Estimates from a network trained on simulations for real and hypothetical materials

[ML-r²SCAN+rVV10 with HSE06 band edges] trigonal nickel dioxide [P-3m1], point defect H_i (remark: further charges may be stable): transition level above valence band (+1/0) = 1.72 eV
[ML-r²SCAN+rVV10] orthorhombic LiAl3GaP3TeS [Imm2], temperature: 300: mean lattice thermal conductivity with one isotope of each element at 300 K by the Boltzmann equation in r2SCAN = 19.6 W/(m K)
[ML-r2SCAN meta-GGA] amorphous Te6Se94 (remark: a learned potential made the glass): static dielectric constant = 9.4
[ML-r2SCAN meta-GGA] orthorhombic Mo2SbB2 [Pmmn], neutral point defect V_Sb, Sb-rich: formation energy = 1.16 eV
[ML-r²SCAN with HSE06 band edges] monoclinic Na2ZnPtO4 [P2/m], point defect H_i (remark: further charges may be stable): transition level above valence band (+1/0) = 1.91 eV
[ML-HSE06 hybrid DFT] rhombohedral lithium hexafluoroantimonate(V) [R-3], point defect H_i (remark: further charges may be stable): transition level above valence band (0/-1) = 6.21 eV
[an ML model of a dielectric-dependent hybrid with spin–orbit coupling] LaSc0.75In0.25O3/K0.5Na0.5NbO3 on SrHf0.75Ti0.25O3(001) (remark: this method failed a lab check): electron barrier from the first layer into the second = -3.36 eV
[ML-r2SCAN meta-GGA] amorphous Hf0.87Ta0.13Ox (remark: a learned potential made the glass): static dielectric constant = 19.4
[ML-HSE06 with spin–orbit coupling] In0.375Al0.5625Ga0.0625N–MgZnO (6.25% Mg) heterointerface, pseudomorphic on AlN(0001) (remark: this method failed a lab check): hole barrier from the first layer into the second = 0.07 eV
[ML-r²SCAN+rVV10] perovskite GdScO3 (100)/monoclinic PbTi3O7 (100) interface (remark: this method failed a lab check): work of separation = 1.24 J/m²
[ML-r²SCAN with HSE06's shift] amorphous Ag39Sb25Ta3Se33 (remark: a learned potential made the glass; this method failed a lab check): predicted Tauc gap = 0.75 eV
[ML-HSE06 hybrid DFT] monoclinic hafnium dioxide [P21/c], point defect Nb_Hf (remark: further charges may be stable): transition level above valence band (0/-1) = 4.37 eV